| crystal | functional | remark | ΦBn [eV] |
|---|---|---|---|
| TiO2(112) (I4_1/amd) with an ErSb(100) (Fm-3m) overlayer | ML-r2SCAN+rVV10 with HSE06 band edges | this method failed a lab check; 4f levels left out | 0.19 |
| InSb(110) (F-43m) with a Hf2S(10-10) (P6_3/mmc) overlayer | ML-r2SCAN+rVV10 with HSE06 band edges | this method failed a lab check | -0.20 |
| CdO(100) (Fm-3m) with a TaO2(110) (P4_2/mnm) overlayer | ML-r2SCAN+rVV10 with HSE06 band edges | this method failed a lab check | -1.04 |
| P42/nmc Nb4O5(201) on Pm-3m PbTiO3(100) | ML-r2SCAN+rVV10 with HSE06 band edges | this method failed a lab check | 0.21 |